ML-r2SCAN predicts that the (101̄0) facet of Pd₁₂Hf₂As₇ (P6̄) has a meta-GGA (r2SCAN) adsorption energy for *O of -1.0 eV.

ML-r2SCAN predicts that Sr2Ni5Ga4 (Fmmm) has a formation enthalpy of -0.4 eV atom⁻¹.